ML estimates for known or invented materials (not simulated directly):

GaAs/AlAs0.375P0.625 on InP(110) by ML-HSE06 + spin-orbit coupling (remark: this method failed a lab check) → conduction band offset Ec(second layer) − Ec(first layer) 0.36 eV